Predictions of a model fitted to DFT for known or invented materials

ML-r²SCAN+rVV10 gives amorphous Ge₆₀Si₈S₃₂ (remark: a learned potential made the glass) a modulus of elasticity of 57 GPa.